Surrogate-model predictions

| compound | functional | remark | work of separation [J/m²] |
|---|---|---|---|
| film of hexagonal Cr₂AlC(0001) on tetragonal Zr₃Te(101) | surrogate r²SCAN+rVV10 | - | 3.4 |
| Mg(0001) on Pt-ended PtCoO2(0001) (delafossite structure) | surrogate r²SCAN+rVV10 | this method has passed no lab check, and failed one on pairs that react | 4.44 |
| film of hexagonal PtSb(101̄1) on hexagonal HfB₂(101̄1) | surrogate r²SCAN+rVV10 | - | 2.91 |
| film of cubic CaSe(100) on tetragonal Ba₂OTe(001) | surrogate r²SCAN+rVV10 | - | 0.32 |
| P63/mmc AuSn(0001) on P63/mmc Re(0001) | surrogate r²SCAN+rVV10 | - | 2.97 |
| film of orthorhombic K₂PtS₂(001) on orthorhombic Si₂N₂O(110) | surrogate r²SCAN+rVV10 | - | 0.65 |
| Pm-3n Cr3Si(111) on P-3m1 HfTe2(0001) | surrogate r²SCAN+rVV10 | - | 1.47 |
| film of trigonal CaCd₂Sb₂(101̄1) on monoclinic HfSe₃(001) | surrogate r²SCAN+rVV10 | - | 0.47 |
| MoO₂(010) covered by CuAu(101) | surrogate r²SCAN+rVV10 | this method has passed no lab check, and failed one on pairs that react | 0.85 |
| film of trigonal TiTe₂(0001) on scheelite CaWO₄(112) | surrogate r²SCAN+rVV10 | this method failed a lab check: work of separation | 0.25 |
| film of hexagonal Zr₅Al₃C(0001) on rhombohedral InSe(0001) | surrogate r²SCAN+rVV10 | this method failed a lab check: work of separation | 1.74 |
| film of tetragonal MoO₂(001) on hexagonal V₂AlC(0001) | surrogate r²SCAN+rVV10 | - | 3.78 |
| Cu(111) on CaSnO3(001) (orthorhombic perovskite structure) | surrogate r²SCAN+rVV10 | this method failed a lab check: a work of adhesion's change between two substrates | 1.45 |
| film of cubic TmMg(110) on cubic ScAuSn(110) | surrogate r²SCAN+rVV10 | this method failed a lab check: work of separation | 2.56 |
| film of bcc Mo(100) on cubic CdTe(110) | surrogate r²SCAN+rVV10 | this method failed a lab check: work of separation | 2.1 |
| film of β-ThCl₄(100) on cubic BaF₂(111) | surrogate r²SCAN+rVV10 | - | 0.16 |